As7 Cr1 P9 (P1), C_As | ML-HSE06 (remark: further charges may be stable) | acceptor ionization energy (0/-): 0.28 eV
Ba3 N8 O6 P6 (P-3), C_N | ML-r2SCAN with HSE06 band edges (remark: further charges may be stable) | acceptor ionization energy (0/-): 1.54 eV